# Learned estimates of DFT results (not first-principles results)

samarium scandium oxide (Pnma, orthorhombic); ML-HSE06 (remark: 4f levels left out); estimated band gap: 6.27 eV
germanium(II) iodide (P$\bar{3}$m1, trigonal); ML-HSE06; estimated band gap: 2.61 eV
La$_2$SiO$_4$(SO$_4$) (I$\bar{4}$, tetragonal); ML-HSE06; estimated band gap: 6.58 eV
H13C7N4O5 (P1); ML-GW (G0W0 from r2SCAN); estimated band gap: 5.61 eV
H$_{11}$C$_{12}$Se$_2$SCl$_3$ (P3, trigonal); ML-HSE06; estimated band gap: 3.10 eV
La$_{14}$Ti$_{12}$O$_{45}$ (P312, trigonal); ML-HSEsol; estimated band gap: 4.23 eV
Al$_3$InTe$_2$Se$_8$ (Pn$\bar{3}$m, cubic); ML-HSE06; estimated band gap: 1.65 eV
disodium ditungstate (Cmc2$_1$, orthorhombic); ML-HSE06; estimated band gap: 3.55 eV